Machine-learning estimates, not calculations

orthorhombic IrGe(001)/rhombohedral GeSb2Te4(0001) stack
functional: ML-predicted r2SCAN+rVV10
remark: this method failed a lab check: work of separation
interfacial work of separation: 0.81 J m-2

cubic Ba3SnO(100)/tetragonal Mo2B(101) stack
functional: ML-predicted r2SCAN+rVV10
interfacial work of separation: 1.96 J m-2